- Pm-3m TiRe(111) on P-4m2 HgCdTe2(001) [zincblende (100)]: ML-r²SCAN+rVV10 interface dipole potential 0.01 eV